ML-r²SCAN gives crystalline NbScN2 on amorphous alumina, interfacial oxygen 4.5 nm⁻² (remark: a learned potential made the glass) a work of separation W_sep without relaxation of 4.2 J m-2. ML-r²SCAN gives crystalline Mo3Ti on amorphous zirconia (remark: a learned potential made the glass) a work of separation W_sep without relaxation of 3.2 J m-2. ML-r²SCAN predicts that Os3Nb on amorphous silica (remark: a learned potential made the glass) has a work of separation W_sep without relaxation of 1.4 J m-2. ML-r²SCAN gives MnMo on amorphous Al2O3 (remark: a learned potential made the glass) a work of separation W_sep without relaxation of 2.4 J m-2. ML-r²SCAN predicts that largely disordered YRe on amorphous hafnium oxide, interfacial oxygen 7 nm⁻² (remark: a learned potential made the glass) has a work of separation W_sep without relaxation of 3.7 J m-2. ML-r²SCAN predicts that crystalline yttrium on amorphous zirconia (remark: a learned potential made the glass) has a work of separation W_sep without relaxation of 5.0 J m-2. ML-r²SCAN predicts that MgTa on amorphous hafnium oxide, interfacial oxygen 2 nm⁻² (remark: a learned potential made the glass) has a work of separation W_sep without relaxation of 2.7 J m-2. ML-r²SCAN predicts that crystalline W3ZrC4 on amorphous zirconia (remark: a learned potential made the glass) has a work of separation W_sep without relaxation of 2.0 J m-2.